Properties predicted by machine learning.

Compound, Symmetry, System, Method, Remark, Result
PtCr3C (210), Pm-3m, -, ML-DFT-PBEsol, -, surface energy σ 2.89 J/m2
Sc2ZrN2, R3m, (0001) surface, ML-r²SCAN+rVV10, -, surface energy σ 1.77 J/m2
Au3Ti/a-SiO2, -, -, ML-DFT (r2SCAN), a learned potential made the glass; this method failed a lab check, WF_eff 4.33 eV
CsCe2P3O12, R-3c, -, ML-DFT (r2SCAN), -, hole effective mass 3.9 m₀
GaAs0.375Sb0.625/GaAs0.9375Sb0.0625 heterojunction (substrate: InP(001)), -, -, ML-HSE06 + SOC, this method failed a lab check, Ev(GaAs0.375Sb0.625) - Ev(GaAs0.9375Sb0.0625) 0.28 eV
AlSb4Pb2F19, Fdd2, -, ML-r²SCAN+rVV10, -, hole effective mass 6.1 m₀
Zr2AcB6, P6/mmm, -, ML-DFT (r2SCAN), -, bulk modulus 192 GPa
CeCaRb2Te4, P2/m, -, ML-r²SCAN+rVV10, -, electron effective mass 30 m₀
Nb2TiC2 (103), Immm, -, ML-DFT (r2SCAN), -, electron work function 3.90 eV
Cu6HfLi4Na2O11, C2/m, -, ML-DFT (r2SCAN), -, hole effective mass 2.26 m₀
SnPbP4N8, R3m, sulfur at the phosphorus position (SP), "an ML model of the study of a defect (r²SCAN+rVV10, against HSE06's band edges, with one trapped carrier's self-interaction removed)", further charges may be stable, defect formation enthalpy at mid-gap EF under the growth conditions most favourable to the defect 3.48 eV
InGaTe2, R3m, "(11-20) surface, from the bulk band edges", ML-DFT (r2SCAN), -, ionization potential (IP) 4.79 eV
Y2Cu2Zn, Immm, -, ML-r²SCAN+rVV10, -, estimated band gap Eg 0.00 eV
Si0.66La0.23P0.11O1.94 glass, -, -, ML-r²SCAN+rVV10, a learned potential made the glass, ΔEf -3.10 eV/atom
hexagonal SrIn2P2(0001) grown on hexagonal SrPd5(10-10), -, -, ML-r²SCAN+rVV10, this method failed a lab check, work of separation 3.03 J/m2
VSrRbS4, P21/m, -, ML-r²SCAN+rVV10, -, electron effective mass 2.12 m₀
InAs0.5625P0.4375/In0.8125Ga0.1875As0.6875P0.3125 heterojunction (substrate: In0.625Ga0.375P(001)), -, -, ML-HSE06 + SOC, this method failed a lab check, Ev(InAs0.5625P0.4375) - Ev(In0.8125Ga0.1875As0.6875P0.3125) -0.01 eV
Au2Cd6Ba4O11, C2, "migration of the oxygen interstitial, path: the easiest", ML-r²SCAN+U on a learned potential's paths, -, migration energy barrier 1.05 eV
ZrZn2/InAlAs2(110) interface, -, -, ML-DFT (r2SCAN), -, areal energy density of the interface 0.36 J/m2
Na2Ta3Te6, C2/m, -, ML-DFT (r2SCAN), -, intraband plasma energy at the r2SCAN level 1.94 eV
Ag3TaS4, P-43m, S vacancy, ML-hybrid DFT (HSE06), further charges may be stable, acceptor level (0/−1) above Ev 2.73 eV
amorphous Ta79Ti18Zr3 oxide, -, -, ML-r²SCAN with HSE06's shift, a learned potential made the glass; this method failed a lab check, estimated Eg (Tauc) 4.45 eV
a-Zr0.7Hf0.3O1.22N0.52 on 4H-SiC, -, -, ML-r²SCAN with hybrid band edges, a learned potential made the glass; this method failed a lab check, Ec(Zr0.7Hf0.3O1.22N0.52) - Ec(4H-SiC) -0.24 eV
Pt2Ni3, P21/m, -, ML-DFT (r2SCAN), -, estimated band gap Eg 0.00 eV